## CoAlO2 (Pna21)
ML-DFT (r2SCAN) results
highest infrared-active longitudinal optical mode frequency: 863 1/cm

## Be4CrRe (P-3m1, #164)
ML-DFT (r2SCAN) results
11 component of the elastic stiffness tensor in Voigt notation: 421 GPa